| compound | symmetry | case | theory | remark | result |
|---|---|---|---|---|---|
| TiRu (110) (Pm-3m) with a Ti2AlC (0001) (P63/mmc) overlayer | - | - | ML-r2SCAN+rVV10 | this method failed a lab check | work of separation 4.88 J/m² |
| HfTiCo4Sn2 | Pm | - | ML-r²SCAN | without LO-TO splitting | highest zone-center phonon frequency 268 cm⁻¹ |
| amorphous Si56Hf31K13 oxide | - | - | ML-r²SCAN | a learned potential made the glass | static dielectric constant 7.40 |
| TiC/GaN (0001) stack | - | - | ML-r²SCAN | - | interface energy -0.69 J/m² |
| Sr2Sc2Sn2O | I4/mmm | (001) surface | ML-RPBE | - | adsorption energy of N by RPBE 0.42 eV |
| glassy Nb-Ti-Hf-O (cation ratio Nb:Ti:Hf = 49:47:4) | - | - | ML-r2SCAN+rVV10 | a learned potential made the glass | Young's modulus 93 GPa |
| La (100) (Fm-3m) with a Lu (10-11) (P63/mmc) overlayer, fit 4 | - | - | ML-r2SCAN+rVV10 | this method failed a lab check | work of separation 1.89 J/m² |
| glassy Sc-doped SiO2 (23 cation % Sc) | - | - | ML-r²SCAN | a learned potential made the glass | predicted gap with tail states 4.41 eV |
| Fe3Co2Ni9Pd18 | P-3 | - | ML-r²SCAN | - | bulk modulus 189 GPa |
| NbNi5Ge10 | Cmcm | - | ML-r²SCAN | - | predicted band gap 0.00 eV |
| BaB2Se6 | C2/m | (100) surface plane, from the bulk band edges | ML-HSE06 | - | ionization potential 5.65 eV |
| Cs2SrHgF6 | Fm-3m | - | ML-r²SCAN | without LO-TO splitting | highest zone-center phonon frequency 444 cm⁻¹ |